Estimated by a model fitted to DFT

{"compound": "pyrite-type PdAs2(100)/tetragonal LaOBr(001) interface", "method": "ML-estimated r2SCAN+rVV10", "remark": "this method failed a lab check: work of separation", "W_sep [J m⁻²]": 0.46}
{"compound": "Fd-3m HfMo2(111) on Pnma BaCl2(001)", "method": "ML-estimated r2SCAN+rVV10", "remark": "this method failed a lab check: work of separation", "W_sep [J m⁻²]": 0.99}
{"compound": "Na(110) on TiB(101) (FeB structure)", "method": "ML-estimated r2SCAN+rVV10", "remark": "this method has passed no lab check, and failed one on pairs that react", "W_sep [J m⁻²]": 1.34}
{"compound": "hexagonal CdS(0001)B/rhombohedral Ba2NF(01-12) interface", "method": "ML-estimated r2SCAN+rVV10", "W_sep [J m⁻²]": 1.5}
{"compound": "rock-salt PaN(111)/1T'-MoTe2(001) interface", "method": "ML-estimated r2SCAN+rVV10", "W_sep [J m⁻²]": 2.28}
{"compound": "L10 NbIr(101)/D0a TaNi3(100) interface", "method": "ML-estimated r2SCAN+rVV10", "W_sep [J m⁻²]": 4.56}
{"compound": "I41md TaP(103) on Fm-3m BaF2(111)", "method": "ML-estimated r2SCAN+rVV10", "remark": "this method failed a lab check: work of separation", "W_sep [J m⁻²]": 0.7}
{"compound": "P6/mmm NbAu2(11-20) on Fd-3m SrPd2(110)", "method": "ML-estimated r2SCAN+rVV10", "W_sep [J m⁻²]": 2.94}
{"compound": "tetragonal NbAs(001)/Cu3Au-type PaIr3(100) interface", "method": "ML-estimated r2SCAN+rVV10", "W_sep [J m⁻²]": 4.46}
{"compound": "pyrite-type PdAs2(100)/tetragonal Ba2ZrO4(001) interface", "method": "ML-estimated r2SCAN+rVV10", "remark": "this method failed a lab check: work of separation", "W_sep [J m⁻²]": 0.8}
{"compound": "β′-NbRu(101)/orthorhombic Pd3S(001) interface", "method": "ML-estimated r2SCAN+rVV10", "W_sep [J m⁻²]": 3.26}
{"compound": "Fm-3m PtSn2(111) on Im-3m Na(110)", "method": "ML-estimated r2SCAN+rVV10", "W_sep [J m⁻²]": 1.25}
{"compound": "L10 MnPt(110)/emplectite BiCuS2(100) interface", "method": "ML-estimated r2SCAN+rVV10", "remark": "this method failed a lab check: work of separation", "W_sep [J m⁻²]": 1.86}
{"compound": "tetragonal AuI(001)/cubic BP(100) interface", "method": "ML-estimated r2SCAN+rVV10", "W_sep [J m⁻²]": 0.29}
{"compound": "C15 MgCu2(100)/hexagonal SrPd5(11-21) interface", "method": "ML-estimated r2SCAN+rVV10", "W_sep [J m⁻²]": 3.41}
{"compound": "bcc K(110)/delafossite PtCoO2(0001) interface", "method": "ML-estimated r2SCAN+rVV10", "W_sep [J m⁻²]": 2.78}